amorphous MgSe (atomic ratio Mg:Se = 63:37)
functional: ML-r2SCAN with HSE06's shift
remark: a learned potential made the glass; this method failed a lab check
predicted optical band gap (Tauc): 2.4 eV